Within ML-r2SCAN, Ge dissolved in Cu at 850 K is found to have a free energy of grain boundary segregation of -0.4 eV. La dissolved in Ti at 450 K was studied in ML-r2SCAN, where its free energy of grain boundary segregation equals -0.5 eV. Te in Ir at 500 K was studied in ML-r2SCAN, where its free energy of grain boundary segregation equals -1.4 eV. Ti dissolved in Cu at 700 K was studied in ML-r2SCAN, where its free energy of grain boundary segregation equals -0.4 eV. Ti dissolved in Ni at 550 K was studied in ML-r2SCAN, where its free energy of grain boundary segregation equals -0.4 eV. Within ML-r2SCAN, Nb in Ti at 800 K is found to have a free energy of grain boundary segregation of -0.3 eV. Ga dissolved in Co at 600 K was studied in ML-r2SCAN, where its free energy of grain boundary segregation equals -0.2 eV. H in W at 600 K was studied in ML-r2SCAN, where its free energy of grain boundary segregation equals -1.4 eV. Within ML-r2SCAN, Y dissolved in Pt at 600 K is found to have a free energy of grain boundary segregation of -0.7 eV. Sn dissolved in Al at 500 K was studied in ML-r2SCAN, where its free energy of grain boundary segregation equals -0.7 eV. Within ML-r2SCAN, Li dissolved in Pd at 550 K is found to have a free energy of grain boundary segregation of 0.0 eV. Within ML-r2SCAN, F dissolved in Al at 550 K is found to have a free energy of grain boundary segregation of -0.8 eV. Ti dissolved in Mo at 400 K was studied in ML-r2SCAN, where its free energy of grain boundary segregation equals -0.1 eV. Within ML-r2SCAN, Li dissolved in Pt at 600 K is found to have a free energy of grain boundary segregation of 0.0 eV. Within ML-r2SCAN, N dissolved in W at 600 K is found to have a free energy of grain boundary segregation of -2.8 eV. Zn dissolved in Al at 900 K was studied in ML-r2SCAN, where its free energy of grain boundary segregation equals -0.2 eV.